Estimated by a model fitted to DFT

ML-estimated r2SCAN+rVV10 gives an orthorhombic cobalt monoboride (110)/cubic niobium monoxide (100) stack a work of separation W_sep of 4.6 J/m².
ML-estimated r2SCAN+rVV10 gives a cubic tantalum(111)/cubic strontium fluoride (110) stack (remark: this method failed a lab check: work of separation) a work of separation W_sep of 1.1 J/m².
ML-estimated r2SCAN+rVV10 predicts that a cubic ZrMo2(111)/tetragonal ruthenium dioxide (110) stack has a work of separation W_sep of 4.9 J/m².
ML-estimated r2SCAN+rVV10 gives a nickel(001)/FeSi-type cobalt monosilicide (001) stack (remark: this method has passed no lab check, and failed one on pairs that react) a work of separation W_sep of 4.1 J/m².
ML-estimated r2SCAN+rVV10 gives a tantalum nitride (10-10) [P-62m]/hexagonal thallium(10-10) stack a work of separation W_sep of 2 J/m².
ML-estimated r2SCAN+rVV10 predicts that a hexagonal Pt2Si3(0001)/tetragonal Ba2ZrS4(001) stack (remark: this method failed a lab check: work of separation) has a work of separation W_sep of 1 J/m².
ML-estimated r2SCAN+rVV10 predicts that Fm-3m LaSe(100) on Fm-3m TiN(100) has a work of separation W_sep of 1.1 J/m².
ML-estimated r2SCAN+rVV10 gives a cubic TmTl(111)/hexagonal tantalum disilicide (10-10) stack a work of separation W_sep of 2.8 J/m².
ML-estimated r2SCAN+rVV10 predicts that a CuPd(110)/ζ-Fe2N-type divanadium carbide (110) stack (remark: this method has passed no lab check, and failed one on pairs that react) has a work of separation W_sep of 3.9 J/m².
ML-estimated r2SCAN+rVV10 gives a tetragonal Rb2CaH4(001)/cubic barium stannate (100) stack a work of separation W_sep of 1.2 J/m².
ML-estimated r2SCAN+rVV10 gives a cubic lanthanum monotelluride (100)/4H silicon carbide (11-20) stack (remark: this method failed a lab check: work of separation) a work of separation W_sep of 1.8 J/m².
ML-estimated r2SCAN+rVV10 gives a cubic niobium(110)/tetragonal titanium trialuminide (001) stack a work of separation W_sep of 4 J/m².
ML-estimated r2SCAN+rVV10 gives Pnma Pt2Ge3(100) on P4/nmm PrOI(001) (remark: this method failed a lab check: work of separation) a work of separation W_sep of 0.4 J/m².
ML-estimated r2SCAN+rVV10 gives a cubic HfIr3(111)/trigonal CaMg2Sb2(0001) stack (remark: this method failed a lab check: work of separation) a work of separation W_sep of 2 J/m².
ML-estimated r2SCAN+rVV10 predicts that R-3m Ca2PI(0001) on P-3m1 Ge2As2Te5(0001) has a work of separation W_sep of 0.2 J/m².
ML-estimated r2SCAN+rVV10 gives an osmium(0001)/zirconia(−111) (baddeleyite type) stack (remark: this method failed a lab check: a work of adhesion's change between two substrates) a work of separation W_sep of 1.6 J/m².